Surrogate-model predictions

Crystal  Method  Remark  Result
Pt(111)/corundum-type Ga2O3(11−20) stack  surrogate r2SCAN+rVV10  this method failed a lab check: a work of adhesion's change between two substrates  ideal work of separation (W_sep) 1.59 J m-2
FeAl3Si2(110)/TiRe(110) interface  surrogate r2SCAN+rVV10  -  separation work 4.33 J m-2
cubic La(111)/SrSn2As2(0001) interface  surrogate r2SCAN+rVV10  -  separation work 1.34 J m-2
Mg3NF3(100)/OsP2(101) interface  surrogate r2SCAN+rVV10  -  separation work 1.32 J m-2
Pt3Ge(112)/KZnF3(110) interface  surrogate r2SCAN+rVV10  this method failed a lab check: work of separation  separation work 0.59 J m-2
Pm-3m PdCu3(100) on Pa-3 MgTe2(100)  surrogate r2SCAN+rVV10  this method failed a lab check: work of separation  separation work 1.42 J m-2
SiO2(101) (P41212)/MgB4(100) interface  surrogate r2SCAN+rVV10  -  separation work 1.91 J m-2
MgH2(110)/cubic LaAlO3(110) interface  surrogate r2SCAN+rVV10  -  separation work 1.46 J m-2
MgCu2(110)/Ag2O(110) interface  surrogate r2SCAN+rVV10  this method failed a lab check: work of separation  separation work 3.01 J m-2
InTe(111)/BaMg2As2(0001) interface  surrogate r2SCAN+rVV10  this method failed a lab check: work of separation  separation work 0.68 J m-2
TiB2(0001)/Zr3GeO8(001) interface  surrogate r2SCAN+rVV10  this method failed a lab check: work of separation  separation work 4.58 J m-2
NdS2(100)/RbErO2(0001) interface  surrogate r2SCAN+rVV10  -  separation work 0.33 J m-2
Ti2AlN(0001)/BeSe(110) interface  surrogate r2SCAN+rVV10  this method failed a lab check: work of separation  separation work 2.36 J m-2
SrHg(100)/AgBr(100) interface  surrogate r2SCAN+rVV10  this method failed a lab check: work of separation  separation work 1.45 J m-2
TiO2(101) (I41/amd)/Cs2ZrCl6(110) interface  surrogate r2SCAN+rVV10  -  separation work 0.34 J m-2
Fm-3m SnTe(111) on Fm-3m HfO2(110)  surrogate r2SCAN+rVV10  -  separation work 0.6 J m-2
AuZn(100)/Gd2BiO2(001) interface  surrogate r2SCAN+rVV10  -  separation work 2.51 J m-2
La(001)/YSi(111) stack  surrogate r2SCAN+rVV10  this method has passed no lab check, and failed one on pairs that react  ideal work of separation (W_sep) 1.75 J m-2
Fm-3m PtSn2(110) on P4/mbm Nb3B2(110)  surrogate r2SCAN+rVV10  -  separation work 3.3 J m-2
Ti3Al(0001)/TaGe2(0001) interface  surrogate r2SCAN+rVV10  -  separation work 4.49 J m-2
K(110)/CeO2(111) stack  surrogate r2SCAN+rVV10  this method failed a lab check: a work of adhesion's change between two substrates  ideal work of separation (W_sep) 1.03 J m-2
FeCo(110)/Mo2B(211) interface  surrogate r2SCAN+rVV10  -  separation work 5.09 J m-2
HgF2(111)/InGaN2(100) [wurtzite (11-20)] interface  surrogate r2SCAN+rVV10  -  separation work 1.97 J m-2
CuPd(110) on TaN-ended TaN(0001) (ε-TaN structure)  surrogate r2SCAN+rVV10  this method has passed no lab check, and failed one on pairs that react  ideal work of separation (W_sep) 2.33 J m-2